Surrogate-model predictions

We ran estimated HSE06 hybrid DFT on the S_{C}-Mg_{C} complex in 4H-silicon carbide and found that its binding energy (isolated defects minus complex) for Mg_{C}[1-] + S_{C}[2+] → (Mg_{C}-S_{C})[1+] is 1.2 eV.